A fitted model's guesses for materials that may not exist

With ML-r²SCAN, we obtain for In<sub>2</sub>LaRh<sub>3</sub> in P6/mmm a plasma energy of 4.67 eV.
Calculations on Mn<sub>4</sub>Ta<sub>5</sub>W in P4/mmm with ML-r²SCAN yield a plasma energy of 4.45 eV.
Calculations on GaMg<sub>3</sub>P<sub>2</sub>Rh<sub>3</sub> in P-62m with ML-r²SCAN yield a plasma energy of 4.11 eV.
Calculations on GeNi<sub>2</sub>Sb in Pmma with ML-r2SCAN+rVV10 yield a plasma energy of 5.81 eV.